P42/mnm TiO2(100) on Pnma SrHfO3(010)
functional: ML-r2SCAN+rVV10
remark: this method failed a lab check
W_sep: 1.45 J m-2

GeSi in F-43m, No. 216, N_Ge defect, defect formation energy minimized over growth conditions
functional: ML-r2SCAN with HSE06 band edges
remark: further charges may be stable
formation energy with the Fermi level at midgap: 4.05 eV